According to ML-r2SCAN, BiTcTi<sub>2</sub> (P4/mmm, tetragonal) has a formation energy of -0.28 eV/atom.